Approximate values: calculated results with some random noise added.

The predicted dopant energy at the interface relative to that in bulk In0.5Ga0.5P for F_i at the In0.5Ga0.5P/GaAs(001) heterointerface (1.56×10¹⁴ per cm²), using approximate DFT-r2SCAN, is about -0.2 eV.
The approximate DFT-HSE06 prediction for the dopant energy at the interface relative to that in bulk GaAs of H as an interstitial at the interface of In0.25Ga0.75As on GaAs(001) (1.56×10¹⁴ per cm²) is about -0.08 eV.
For Sn in place of Ge at the interface of GaAs on Ge(110) (1.46×10¹⁴ per cm²), we find the approximate DFT-r2SCAN energy change on moving the impurity from bulk germanium to the interface to be about -0.15 eV.
The approximate DFT-r2SCAN value of the energy change on moving the impurity from bulk silicon to the interface for C in place of Ge or Si at the interface of Ge on Si(110) (0.8×10¹⁴ per cm²) is about -0.10 eV.
For tellurium replacing germanium or silicon at the interface between the Ge layer and the Si0.25Ge0.75(001) substrate (1.59×10¹⁴ per cm²) (remark: the alloy is an ordered stand-in), we find the approximate DFT-r2SCAN dopant energy at the interface relative to that in bulk Si0.25Ge0.75 to be -0.05 eV.
